Compound, Functional, Remark, Result
amorphous 68.9HfO2·18.1TeO2·7.3Bi2O3·5.6Ta2O5, ML-r2SCAN+rVV10, a learned potential made the glass, elastic modulus 100 GPa
"InAs0.125P0.875/In0.25Al0.75As0.6875Sb0.3125 heterojunction, pseudomorphic on In0.4375Al0.5625Sb(001)", ML-HSE06 + spin-orbit coupling, this method failed a lab check, conduction band offset (In0.25Al0.75As0.6875Sb0.3125 relative to InAs0.125P0.875) 0.59 eV